A fitted model's guesses for possibly hypothetical materials

Crystal	Symmetry	Case	Method	Remark	Result
a-Ti0.9Al0.1O1.95 in contact with 1L MoTe2	-	-	ML-r2SCAN with hybrid band edges	a learned potential made the glass; this method failed a lab check	electron barrier -0.1 eV
orthorhombic Cu2ZnSiS4(110)/B3 AlSb(111)A, lattice match 3	-	-	ML-r2SCAN+rVV10 with HSE06 band edges	-	valence offset (film less substrate) -1.0 eV
NaGe2Br5	Cm	-	ML-DFT-r2SCAN	-	electronic permittivity by r2SCAN 4.8
K2S2O7 (potassium pyrosulfate)	P-1	(10-2) surface plane	ML-DFT-r2SCAN	-	surface energy 0.2 J/m2
Fe (iron)	P6_3/mmc	dilute Rh solute	ML-DFT-r2SCAN	-	heat of solution from its element -0.2 eV
amorphous Si82H18 at 2.140 g/cm³	-	-	ML-DFT-r2SCAN	a learned potential made the glass	static dielectric constant 14
Pm-3m K3OI(100) on R-3 MgPSe3(0001)	-	-	ML-r2SCAN+rVV10 with HSE06 band edges	-	valence offset (film less substrate) 1.8 eV
FeIrAs6 (iron iridium arsenide)	C2/m	-	ML-DFT-r2SCAN	-	phonon-limited resistivity at 300 K 100 μΩ cm
InP(100) with a ScAu overlayer	-	-	ML-DFT-r2SCAN	-	interface energy -0.3 J/m²
InAs0.8125Sb0.1875/Al0.375Ga0.625Sb on In0.1875Ga0.8125Sb(001)	-	-	ML-HSE06+SOC	this method failed a lab check	electron barrier from the first layer into the second 1.1 eV
perovskite RhTbO3	-	-	ML-DFT-r2SCAN	-	static permittivity 17
amorphous Si81Y16Ta3 oxide	-	-	ML-DFT-HSE06	a learned potential made the glass	predicted gap with tail states 5.8 eV
face-centered cubic Au(100)/D019 Ti3Al(0001) junction	-	-	ML-r2SCAN+rVV10	this method failed a lab check	work of separation 4.0 J/m²
Zn2Li3SbO6	C2/m	-	ML-evGW0	-	predicted band gap 5.7 eV
La(111) bonded to WC-ended W2C(110)	-	-	ML-r2SCAN+rVV10	this method failed a lab check	work of separation 3.5 J/m²
LaNiAg	P-62m	-	ML-DFT-r2SCAN	-	predicted band gap 0.0 eV
C12H18O2S	P2/m	-	ML-r2SCAN+rVV10, without spin-orbit coupling, over all directions	-	mean electron mass 5 m_e
SrSnSe2 (strontium tin selenide)	Pmn2_1	substitutional Sb on the Sn site	ML-DD-RSH-CAM	further charges may be stable	transition level above valence band (0/-1) 0.9 eV
C2O3	Aea2	-	ML-DFT-HSE06	-	predicted band gap 5.3 eV
BaRu2Ga2	I4/mmm	neutral Ga vacancy, Ga-rich	ML-DFT-r2SCAN	-	defect formation energy 3.0 eV
Cr	Im-3m	dilute Si solute	ML-DFT-r2SCAN	-	heat of solution from its element -0.5 eV
Pm-3m Rb3AuO(100) on I-4 Cu2ZnSnS4(001)	-	-	ML-r2SCAN+rVV10 with HSE06 band edges	-	valence offset (film less substrate) 0.1 eV
NbSbO5	Cc	at 300 K	ML-DFT-r2SCAN	-	isotopically pure lattice thermal conductivity 11 W/(m K)
BiInSe3 (bismuth indium selenide)	R3m	substitutional F on the Se site, defect formation energy minimized over growth conditions	ML-r2SCAN+rVV10 with HSE06 band edges	further charges may be stable	formation energy with Fermi level in mid gap 0.6 eV